# Predictions of a model fitted to DFT for materials that may not exist (not simulated directly)

When RbSnF3 [P-1] is calculated with ML-r2SCAN meta-GGA, the energy difference between the first and second conduction bands is 0.4 eV.